A fitted model's guesses for known or invented materials.

thorium scandium aluminum nitride (Th12Sc4Al7N13) (space group Fm-3m, No. 225) by ML-GGA-PBEsol → bulk modulus 141 GPa